Estimates for ideal, clean interfaces

ML-predicted r2SCAN+rVV10 gives TiAl(101) on Nb2C(0001) (anti-CdI2 structure) (remark: this method has passed no lab check, and failed one on pairs that react) an interfacial work of separation of 4.33 J/m2. ML-predicted r2SCAN+rVV10 gives P6/mmm CoSn(0001) on top of P63mc AlN(10-10) (remark: this method failed a lab check: work of separation) an interfacial work of separation of 2.1 J/m2. ML-predicted r2SCAN+rVV10 predicts that Fm-3m TbTe(100) on I4/mmm SrGa4(112) has an interfacial work of separation of 1.06 J/m2. ML-predicted r2SCAN+rVV10 gives R-3m Sb(0001) on top of C2/m Ni3Sn4(001) an interfacial work of separation of 1.01 J/m2. ML-predicted r2SCAN+rVV10 gives P63/mmc Hf(10-11) on top of I-42d AgInSe2(101) (remark: this method failed a lab check: work of separation) an interfacial work of separation of 2.56 J/m2. ML-predicted r2SCAN+rVV10 predicts that Pnma Ni2Ge(001) on top of Fm-3m ZrC(100) has an interfacial work of separation of 3.07 J/m2. ML-predicted r2SCAN+rVV10 gives P63/mcm Ti5Si3(0001) on P4/mmm PdHg(110) an interfacial work of separation of 2.99 J/m2. ML-predicted r2SCAN+rVV10 predicts that Pm-3m NbO(110) on top of I41/amd Sn(100) has an interfacial work of separation of 1.38 J/m2. ML-predicted r2SCAN+rVV10 predicts that Im-3m Ta(100) on top of Cmcm ZrGe2(001) has an interfacial work of separation of 3.48 J/m2. ML-predicted r2SCAN+rVV10 predicts that P63mc MoN(10-10) on F-43m CdS(110) (remark: this method failed a lab check: work of separation) has an interfacial work of separation of 1.11 J/m2. ML-predicted r2SCAN+rVV10 predicts that F-43m AlSb(110) on top of P4/nmm Bi2OS2(001) has an interfacial work of separation of 0.36 J/m2. ML-predicted r2SCAN+rVV10 predicts that Pnma ZrGe(001) on P-3m1 Sm2O2S(0001) (remark: this method failed a lab check: work of separation) has an interfacial work of separation of 1.63 J/m2. ML-predicted r2SCAN+rVV10 gives P63mc BeO(11-20) on Pmn21 Te2SO7(010) an interfacial work of separation of 0.28 J/m2. ML-predicted r2SCAN+rVV10 gives C2/c GdNbO4(010) on top of I4/mmm Ba2ZnN2(101) an interfacial work of separation of 0.5 J/m2. ML-predicted r2SCAN+rVV10 gives R-3m B13C2(01-12) on top of P-3m1 TiS2(0001) (remark: this method failed a lab check: work of separation) an interfacial work of separation of 1.68 J/m2. ML-predicted r2SCAN+rVV10 predicts that P6/mmm YGa2(11-20) on Fm-3m Rh(111) has an interfacial work of separation of 3.9 J/m2. ML-predicted r2SCAN+rVV10 predicts that C2/m TiO(20-1) on top of F-43m GaSb(110) (remark: this method failed a lab check: work of separation) has an interfacial work of separation of 1.39 J/m2. ML-predicted r2SCAN+rVV10 predicts that Fm-3m Xe(100) on top of P42/mnm FeGa3(001) has an interfacial work of separation of 0.25 J/m2. ML-predicted r2SCAN+rVV10 gives Pm-3m YPt3(110) on top of Imma BaAg2(011) an interfacial work of separation of 2.7 J/m2. ML-predicted r2SCAN+rVV10 gives Fm-3m VN(100) on C2/m Ni3Sn4(001) an interfacial work of separation of 1.46 J/m2. ML-predicted r2SCAN+rVV10 predicts that P63/mmc AlTi4N3(0001) on top of Pbam Ru5Si3(100) has an interfacial work of separation of 5.37 J/m2. ML-predicted r2SCAN+rVV10 predicts that Cmcm ScGe(001) on top of Pm-3m TiRe(100) has an interfacial work of separation of 3.79 J/m2. ML-predicted r2SCAN+rVV10 gives Fm-3m Fe3Si(111) on top of C2/m TaSb2(001) an interfacial work of separation of 3.88 J/m2. ML-predicted r2SCAN+rVV10 gives Fm-3m NaI(100) on top of R-3m RbLaS2(10-14) an interfacial work of separation of 0.51 J/m2. ML-predicted r2SCAN+rVV10 predicts that Fd-3m Si(111) on top of C2/c ZrMo2O8(20-1) has an interfacial work of separation of 1.94 J/m2. ML-predicted r2SCAN+rVV10 predicts that CuPd(110) on PtSi(210) (MnP structure) (remark: this method has passed no lab check, and failed one on pairs that react) has an interfacial work of separation of 3 J/m2. ML-predicted r2SCAN+rVV10 gives the Ag(111)/MgWO4(−111) interface (remark: this method failed a lab check: a work of adhesion's change between two substrates) an interfacial work of separation of 0.52 J/m2. ML-predicted r2SCAN+rVV10 gives Pm-3m HfRu(110) on P42/mmc PtS(101) (remark: this method failed a lab check: work of separation) an interfacial work of separation of 3.13 J/m2. ML-predicted r2SCAN+rVV10 gives Pa-3 PdAs2(110) on top of I-42d AgGaS2(101) (remark: this method failed a lab check: work of separation) an interfacial work of separation of 0.91 J/m2. ML-predicted r2SCAN+rVV10 gives the Ce(001)/LiNbO3(11−20) interface (remark: this method failed a lab check: a work of adhesion's change between two substrates) an interfacial work of separation of 2.12 J/m2. ML-predicted r2SCAN+rVV10 predicts that the Tl(0001)/ZnO(11−20) interface (remark: this method failed a lab check: a work of adhesion's change between two substrates) has an interfacial work of separation of 0.7 J/m2. ML-predicted r2SCAN+rVV10 gives P4/mbm V3B2(110) on P-3m1 CaCd2As2(10-11) (remark: this method failed a lab check: work of separation) an interfacial work of separation of 2.42 J/m2.